ML-r²SCAN predicts that BaNi$_{5}$Ga$_{3}$ (space group #127) has a longitudinal sound speed of 4.40 km/s.
ML-r²SCAN gives Ba$_{8}$SrIn$_{2}$ (space group #12) a longitudinal sound speed of 2.23 km/s.
ML-r2SCAN+rVV10 gives Sr$_{6}$SnSe$_{5}$ (space group #9) a longitudinal sound speed of 4.05 km/s.
ML-r2SCAN+rVV10 predicts that SbAlSe$_{3}$ (space group #62) has a longitudinal sound speed of 3.18 km/s.